crystal  symmetry  case  functional  remark  result
TmGaO3  C2  (102) surface  ML-RPBE  -  hydrogen adsorption energy calculated with the RPBE functional 0.37 eV
zinc (Zn)  #194  Sb as a dilute alloying solute  ML-r2SCAN  -  heat of solution ΔH_sol from the pure element 0.98 eV
SrSc₄Cd₃Pt₄  #79  -  ML-r2SCAN  -  plasma frequency ω_p 3.01 eV
NiAg₂Au₂  #2  (010) face  ML-RPBE  -  hydrogen adsorption energy calculated with the RPBE functional 0.14 eV
HfN(100)/monolayer antimonene junction  -  -  ML-r²SCAN+rVV10 with HSE06 band edges  this method failed a lab check  electron injection barrier 0.64 eV
Mn₂AlN  #194  (10-12) face  ML-PBEsol  -  electron work function 4.21 eV
BiSbS5  P63/mmc  -  ML-r²SCAN+rVV10  -  modulus of rigidity 12.2 GPa
SrLaGaTiO₆  #131  (001) face  ML-r2SCAN  -  surface energy per unit area 1.34 J m-2
La₆CoIr₂  #14  -  ML-r2SCAN  -  resistivity ρ at 300 K 211 micro-ohm cm
MnThSe₃  #135  -  ML-r2SCAN  without LO-TO splitting  highest-frequency Γ mode without LO–TO splitting 234 cm^-1
amorphous Ti62Al28Si10 oxide  -  -  ML-r²SCAN+rVV10  a learned potential made the glass  mass per unit volume 3.55 g/cm3
Ni₂AuSn₄  #12  (001) face  ML-r2SCAN  -  electron work function 4.38 eV